# Approximate values from a learned model for materials that may not exist (not first-principles results)

ML-r2SCAN with HSE06's shift run on amorphous Ge15As9Se76 (remark: a learned potential made the glass; this method failed a lab check) finished: predicted Tauc band gap = 1.7 eV